| crystal | symmetry | system | theory | remark | result |
|---|---|---|---|---|---|
| cubic LaNi4Pt (111) | F-43m, cubic | - | ML-r2SCAN | - | surface energy σ 1.49 J/m^2 |
| two-layer Mg2Al2S5 | - | - | ML-r²SCAN+rVV10 | this method failed a lab check | reversible work of separation per unit interface area 0.246 J/m^2 |
| junction between InAlP (In content 37.5%) and AlGaAs (Al content 56.25%) on GaAs(001) | - | - | ML-HSE06 + spin-orbit coupling | this method failed a lab check | VBM of the first layer relative to the second layer -0.50 eV |
| junction between ZnSeTe (Te content 75%) and GaAsSb (Sb content 93.75%) on InP(001) | - | - | ML-HSE06 + spin-orbit coupling | this method failed a lab check | VBM of the first layer relative to the second layer -0.95 eV |
| Sb3Pb on amorphous Al2O3 | - | - | ML-r2SCAN | a learned potential made the glass | rigid work of separation 0.24 J/m^2 |
| orthorhombic AgGaS2 | Pmn21, orthorhombic | - | ML-HSE06 | without LO-TO splitting | top zone-centre optical mode 420 cm^-1 |
| junction between Al0.25Ga0.75As0.75P0.25 and AlAsP (P content 87.5%) on InP(001) | - | - | ML-HSE06 + spin-orbit coupling | this method failed a lab check | CBM of the second layer relative to the first layer -0.27 eV |
| tetragonal NiIn5 | I4/mcm, tetragonal | paired In-on-Ni and Ni-on-In antisites, charge: 0 | ML-r2SCAN | - | formation energy of a close antisite pair 1.73 eV |
| rhombohedral TaAlP3RuRh3 | R3, rhombohedral | - | ML-r2SCAN | - | free-carrier plasma frequency 1.70 eV |
| LaTa2NbN6 | P21/c | - | an ML model of a calculation of effective masses (r²SCAN on HSE06's structure, without spin-orbit coupling) | - | mean hole effective mass m_h* 1.07 m₀ |
| tetragonal Li5La3Cu2 | P4/mbm, tetragonal | - | ML-r2SCAN | - | shear elastic modulus 11.8 GPa |
| rhombohedral YBiO3 | R3c, rhombohedral | C dopant on an O site, at the chemical potential limit most favorable to the defect | ML-r²SCAN with HSE06 band edges | further charges may be stable | formation energy (E_F = E_g/2) 5.46 eV |
| ZrZn2Ag3Mo2 | Amm2 | - | ML-r2SCAN | - | estimated energy band gap 0.00 eV |
| orthorhombic PdBrF (011) | P212121, orthorhombic | - | ML-r2SCAN | - | surface energy σ 0.27 J/m^2 |
| 1L zirconium disulfide/PtTe | - | - | ML-r²SCAN+rVV10 with HSE06 band edges | this method failed a lab check | n-type SBH 0.29 eV |
| monoclinic Bi6Te3Rh2SeS4Br8 | Cm, monoclinic | - | ML-r²SCAN and r²SCAN+rVV10 | - | ε(0) 26.6 |
| I4/mcm Ta2B(101) on I-42m Zr3GeO8(101) | - | - | ML-r²SCAN+rVV10 with HSE06 band edges | this method failed a lab check | n-type SBH 1.45 eV |
| rhombohedral CuVO3 | R-3, rhombohedral | Cl dopant on an O site | ML-HSE06 | further charges may be stable | (1+/0) charge transition level above the VBM 0.56 eV |
| monoclinic NaYFeWO6 | P21, monoclinic | paired Y-on-Na and Na-on-Y antisites, charge: 0 | ML-r²SCAN+U | - | formation energy of a close antisite pair 0.88 eV |
| junction between ZnCdSe (Zn content 56.25%) and CdMgSe (Cd content 6.25%) on InP(001) | - | - | ML-HSE06 + spin-orbit coupling | this method failed a lab check | CBM of the second layer relative to the first layer 0.78 eV |
| osmium (0001) in contact with pentamolybdenum trisilicide (101) | - | - | ML-r²SCAN+rVV10 | this method failed a lab check | interfacial cleavage energy 4.99 J/m^2 |
| YCo4In | F-43m | - | ML-r2SCAN | - | resistivity ρ at 300 K 47 μΩ-cm |
| orthorhombic ScFeAl2 | Cmcm, orthorhombic | - | ML-PBEsol | - | bulk modulus 104 GPa |
| iron (110) [Im-3m]/Ba2NF (0001) [R-3m] | - | - | ML-r²SCAN+rVV10 | this method failed a lab check | work of separation (WoS) 1.11 J/m^2 |